Estimated by a model fitted to DFT

Rh2P (111) [Fm-3m] on top of YSi2 (10-10) [P6/mmm] was studied in ML-predicted r²SCAN+rVV10, where its ideal work of separation (W_sep) equals 2.7 J/m2.
Within ML-predicted r²SCAN+rVV10, ThN (100) [Fm-3m] on top of Na (111) [Im-3m] is found to have an ideal work of separation (W_sep) of 0.5 J/m2.
Within ML-predicted r²SCAN+rVV10, CuAu (001) [P4/mmm] on top of SmRh (111) [Pm-3m] is found to have an ideal work of separation (W_sep) of 3.4 J/m2.
HoRh (100) [Pm-3m] on top of La2BiO2 (103) [I4/mmm] was studied in ML-predicted r²SCAN+rVV10, where its ideal work of separation (W_sep) equals 2.3 J/m2.
Within ML-predicted r²SCAN+rVV10, PrOCl (001) [P4/nmm] on top of PbClF (001) [P4/nmm] is found to have an ideal work of separation (W_sep) of 0.6 J/m2.
Within ML-predicted r²SCAN+rVV10, Cmmm Ta5B6(010) on Ccce AuSn4(110) is found to have an ideal work of separation (W_sep) of 2.8 J/m2.
SrHg (100) [Pm-3m] on top of NbAs2 (20-1) [C2/m] was studied in ML-predicted r²SCAN+rVV10, where its ideal work of separation (W_sep) equals 2.2 J/m2.
Within ML-predicted r²SCAN+rVV10, Ni (110) [Fm-3m] on top of RbSmSe2 (10-14) [R-3m] (remark: this method failed a lab check: work of separation) is found to have an ideal work of separation (W_sep) of 1.6 J/m2.
Within ML-predicted r²SCAN+rVV10, MgO2H2 (0001) [P-3m1] on top of SiS2 (100) [Ibam] is found to have an ideal work of separation (W_sep) of 0.1 J/m2.
Within ML-predicted r²SCAN+rVV10, I4/mmm MoSi2(001) on R-3m RbSmSe2(10-11) (remark: this method failed a lab check: work of separation) is found to have an ideal work of separation (W_sep) of 0.6 J/m2.
DyH2 (111) [Fm-3m] on top of ZrGe2 (001) [Cmcm] was studied in ML-predicted r²SCAN+rVV10, where its ideal work of separation (W_sep) equals 1.7 J/m2.
Within ML-predicted r²SCAN+rVV10, Pm-3m LaB6(111) on P-31m Ta2N(0001) is found to have an ideal work of separation (W_sep) of 4.3 J/m2.
Within ML-predicted r²SCAN+rVV10, KH (110) [Fm-3m] on top of GdScO3 (001) [Pnma] is found to have an ideal work of separation (W_sep) of 0.9 J/m2.
P3121 Te(10-10) on I-42d ZnGeP2(110) was studied in ML-predicted r²SCAN+rVV10, where its ideal work of separation (W_sep) equals 0.5 J/m2.
Within ML-predicted r²SCAN+rVV10, Fm-3m YSb(100) on Fm-3m Rb2SnCl6(100) (remark: this method failed a lab check: work of separation) is found to have an ideal work of separation (W_sep) of 0.2 J/m2.
Sr2NI (10-14) [R-3m] on top of Sm2O2Te (103) [I4/mmm] was studied in ML-predicted r²SCAN+rVV10, where its ideal work of separation (W_sep) equals 0.9 J/m2.